These calculated values have been blurred a little, so none is exact

- monoclinic HfO2, Nb_Hf-H_i pair: approximate HSE06 binding energy (Fermi level at mid-gap) 0.01 eV